Estimates for ideal, clean interfaces

* Fm-3m Al(100) on P3121 BaZnO2(10-10): estimated r²SCAN+rVV10 (remark: this method failed a lab check: work of separation) interface separation energy 1.7 J/m^2
* fcc copper(100)/orthorhombic nickel monosilicide (001) interface: estimated r²SCAN+rVV10 interface separation energy 3.2 J/m^2
* B2 TbZn(100)/tetragonal Nb4O5(100) interface: estimated r²SCAN+rVV10 interface separation energy 3.7 J/m^2
* monoclinic tantalum ditelluride (20-1)/rhombohedral sodium bismuthate (0001) interface: estimated r²SCAN+rVV10 (remark: this method failed a lab check: work of separation) interface separation energy 0.3 J/m^2